Surrogate-model predictions for known or invented materials:

Compound & Method & Interface energy [J/m²] \\
\hline
VB$_{2}$/Si (100) interface, with segregated Li & ML-r2SCAN & 1.46 \\
TiRu/InGaP$_{2}$ (001) interface & ML-r2SCAN & 0.63 \\
CuGa2 on InAlAs2(001) & ML-r2SCAN & 0.61 \\
Hf$_{4}$CuSi$_{4}$/BeTe (001) interface & ML-r2SCAN & 0.91 \\